1. amorphous Se0.75Sb0.14S0.11: ML-hybrid DFT (HSE06) (remark: a learned potential made the glass) predicted bandgap without tail states 1.79 eV
2. amorphous Si37Al35Sc21Ti7 oxynitride with 25% N: ML-DFT (r2SCAN) (remark: a learned potential made the glass) predicted electronic gap counting tail states 2.63 eV